Estimates, from a fitted model

# ML-estimated highest phonon frequency [cm⁻¹]; ML-estimated volume per atom [Å³ per atom]; ML-estimated Debye temperature [kelvin]; ML-estimated formation enthalpy [eV/atom]
Ta2Cu4O9, 830 11.67 369 -1.84
Rb4MgP2, 400 38.8 165 -0.50
Na3Pb2Se9 (P-1, no. 2), 250 26.9 163 -0.56
Zn0.25Cu0.75F2, 590 11.59 373 -2.06
NiCuC2, 1200 9.93 467 0.25
LiLuRe3O8, 800 11.29 396 -2.16
NaFeN, 650 13.65 411 -0.29
AlCoF6, 670 11.40 474 -3.00